ML estimates for real and hypothetical materials (not calculations):

Formula & Space group & Method & Result \\
\hline
Sr3WO5Cl2 & Cmcm & ML-DFT (r2SCAN) & hole density of states mass 4.1 m_e \\
orthorhombic In(CN$_2$)F & Cmmm, orthorhombic & ML-DFT (r2SCAN) & cohesive energy 4.84 eV/atom \\
hexagonal UCo$_6$Ge$_6$ & P6/mmm, hexagonal & ML-DFT (r2SCAN) & highest plasma frequency 3.64 eV \\
hexagonal InAl$_3$S$_4$ & P6$_3$/mmc, hexagonal & ML-r2SCAN+rVV10 and r2SCAN & hole Frohlich coupling 1.37 \\
tetragonal HfTaIn & I4/mmm, tetragonal & ML-DFT (r2SCAN) & transverse sound speed 1.93 km/s \\
hexagonal Sc$_2$TiGe$_2$Pd$_4$ & P$\bar{6}$2m, hexagonal & ML-DFT (r2SCAN) & interband ε2 (1.25 eV) 26.0 \\
orthorhombic Y$_6$Zn$_5$In & Cmmm, orthorhombic & ML-DFT (r2SCAN) & mean interband ε2 from 800 to 2500 nm 15.2 \\
monoclinic TlNiF$_5$ & C2/c, monoclinic & ML-hybrid DFT (HSE06) & reflectance below the gap 0.0543 \\
trigonal Rh$_2$Ni$_4$LaSr & P3m1 & ML-DFT (r2SCAN) & interband ε2 (1.5 eV) 26.2 \\
tetragonal Cu$_2$MnGeSe$_4$ & I$\bar{4}$2m, tetragonal & ML-DFT (r2SCAN) & electron mass (along c) 0.168 m_e \\
monoclinic Sn$_2$GeF$_8$ & C2/m, monoclinic & ML-r2SCAN + SOC & conduction spin splitting 0.0 meV \\
triclinic C$_{10}$H$_{16}$Ag$_2$I$_4$N$_4$ & P$\bar{1}$, triclinic & ML-r2SCAN+rVV10 & elastic constant (C66) 6.2 GPa \\
orthorhombic Ga$_4$C$_2$SeS & Pnma, orthorhombic & ML-r2SCAN shifted to the HSE06 gap & refractive index at 589 nm (along c) 2.87 \\
Ba28Ta2Ga21Ir7Au & P4 & ML-DFT (r2SCAN) & reflectance (650 nm) 50.1 % \\
cubic Sr$_2$AuScO$_6$ & Fm$\bar{3}$m, cubic & ML-DFT (r2SCAN) & hole polaron mass 6.0 m_e \\
orthorhombic Cu$_2$CaSiSe$_4$ & Pmn2$_1$, orthorhombic & ML-DFT (r2SCAN) & largest longitudinal e 0.38 C/m² \\